dipotassium selenide(110) slab (#225), from the bulk band edges / ML-r2SCAN+rVV10 / ionization potential: 4.18 eV
Li1 Mn2 O16 P5(012) slab (#1), from the bulk band edges / ML-HSE06 hybrid DFT / ionization potential: 9.44 eV
C12H21NO(001) slab (#2), from the bulk band edges / ML-HSE06 hybrid DFT / ionization potential: 5.23 eV
O2 Rb1 Sc1(10-14) slab (#166), from the bulk band edges / ML-HSE06 hybrid DFT / ionization potential: 4.45 eV
F3 Sn1(001) slab (#15), from the bulk band edges / ML-HSE06 hybrid DFT / ionization potential: 7.86 eV
C20H18N8NiS4(10-1) slab (#2), from the bulk band edges / ML-r2SCAN+rVV10 / ionization potential: 4.88 eV
Ba4 Mg1 Te5(112) slab (#119), from the bulk band edges / ML-HSE06 hybrid DFT / ionization potential: 4.80 eV
tungstia(100) slab (#62), from the bulk band edges / ML-r2SCAN+rVV10 / ionization potential: 8.78 eV